Estimated by a model fitted to DFT

Formula, Symmetry, Case, Theory, Association energy for Cl_i(0) + F_i(-1) → Cl_i–F_i(-1) [eV]
wurtzite GaN, P63mc, F_i interstitial beside interstitial chlorine, surrogate HSE06, 0.77